Surrogate-model predictions

At the surrogate DFT-HSE06 level, the (Hf_i + Al_Hf) complex in ferroelectric orthorhombic HfO2 shows a binding energy (positive if they attract) (between neutral defects) of 4.81 eV.